Surrogate-model predictions

We ran ML-predicted HSE on Mn on B's site next to O on N's site in BN in F-43m and found that its association energy (Fermi energy at the valence band edge, positive if bound) is -1.05 eV.

We ran surrogate HSE on the Mg–N complex (Mg(C)–N(i)) in 4H-silicon carbide in P63mc, hexagonal and found that its association energy ((Mg(C)–N(i)) (q = 0) from Mg(C) (q = 0) + N(i) (q = 0), positive if bound) is 2.12 eV.

We ran ML-predicted HSE on the Zn–vacancy complex (Zn(Si)–v(N)) in β-silicon nitride (remark: shallow levels aren't counted) and found that its (−/2−) CTL below the CBM is 1.31 eV.

When the Cu–Si complex (Cu(Zn)–Si(O)) in wurtzite zinc oxide in P63mc, hexagonal is calculated with ML-HSE (remark: shallow levels aren't counted), the (4+/3+) CTL above the VBM is 0.4 eV.

We ran surrogate HSE on the As–Fe complex (As(Al)–Fe(Al)) in wurtzite aluminum nitride in P63mc, hexagonal (remark: shallow levels aren't counted) and found that its (0/−) CTL below the CBM is 1.97 eV.

We ran estimated HSE on the vacancy–Cu complex (v(In)–Cu(i)) in zinc blende indium phosphide and found that its association energy (Fermi energy at the valence band edge, positive if bound) is 0.73 eV.

We ran ML-predicted HSE on Se on O's site next to interstitial vanadium (V, which isn't a vacancy) in monoclinic ZrO2 in P21/c (remark: shallow levels aren't counted) and found that its (0/−) CTL above the VBM is 4.69 eV.

When the Be–N complex (Be(C)–N(i)) in cubic diamond (carbon) is calculated with ML-HSE (remark: shallow levels aren't counted), the (−/2−) CTL above the VBM is 5.08 eV.

When the Cu–Hf complex (Cu(Ti)–Hf(Ti)) in anatase titanium dioxide in I41/amd, tetragonal is calculated with ML-HSE, the association energy (Fermi level at the host's own trapped hole's level, positive if bound) is 0.14 eV.

We ran ML-HSE on the Br–Ga complex (Br(N)–Ga(i)) in wurtzite gallium nitride in P63mc, hexagonal and found that its association energy ((Br(N)–Ga(i)) (q = 0) from Br(N) (q = 0) + Ga(i) (q = +1) + e⁻, positive if bound) is 0.5 eV.

We ran ML-predicted HSE on Bi on Si's site next to interstitial Cu in diamond cubic Si in Fd-3m (remark: shallow levels aren't counted) and found that its (+/0) CTL above the VBM is 0.81 eV.

We ran surrogate HSE on the Na–Sn complex (Na(Ge)–Sn(Ge)) in α-quartz germanium dioxide in P3121, trigonal (remark: shallow levels aren't counted) and found that its (0/−) CTL above the VBM is 1.72 eV.